Calculated results with some random noise added

When C on O's site next to Ti on Hf's site in HfO2 (Pca21) is calculated with approximate HSE, the transition level above valence band (-3/-4) is 5.52 eV.
When a substitutional Sn dopant complexed with a Ni interstitial defect in diamond cubic Si (Fd-3m) is calculated with approximate HSE, the binding energy (positive if they attract) (Fermi level at the valence band's top) is 0.24 eV.
We ran approximate r²SCAN on diffusion of the Te_Si-V_Si complex in 3C-SiC (charge state +1, unpaired electrons: 1) and found that its migration barrier (in all three dimensions) is 5.34 eV.
When Mg on Zr's site next to Ta on Zr's site in monoclinic ZrO2 (P21/c) is calculated with approximate HSE (remark: the host may rearrange around Mg_Zr–Ta_Zr(+1)), the binding energy (positive if they attract) (Mg_Zr(0) + Ta_Zr(+1) → Mg_Zr–Ta_Zr(+1)) is 0.34 eV.
When Pt migration by the interstitial mechanism in Al2O3 (R-3c) (corundum, charge 0) is calculated with approximate r²SCAN (remark: r2SCAN's barrier changed by +0.32 eV from the smaller supercell to the larger, so it may not be converged in the cell's size), the migration barrier (in all three dimensions) is 1.26 eV.
When substitutional C on the O site complexed with a H interstitial defect in monoclinic ordered Hf0.5Zr0.5O2 (Pc) (ordered mixed crystal) is calculated with approximate HSE, the transition level above valence band (+1/-1) is 3.17 eV.